Compound; Symmetry; Method; Result
Y3Cu4Ag2; C2/m, No. 12; ML-DFT-r2SCAN; reflectance at 450 nm 45 %
ZnHgBiAuS4; P-3m1, No. 164; ML-r2SCAN+rVV10 shifted to the HSE06 gap; absorption threshold for vertical transitions at α = 1 μm⁻¹ 2.1 eV